Output of a DFT surrogate for possibly hypothetical materials (not calculations):

When Se$_{3}$P$_{2}$S$_{8}$ (P$\bar{3}$m1) is calculated with ML-r2SCAN shifted to the HSE06 gap+SOC, the refractive index n (λ → ∞) is 2.57. When LaMg2MnGaP4 (P3) is calculated with ML-r2SCAN+rVV10, the hole DOS mass m$_{dh}$ is 2.41 m_e.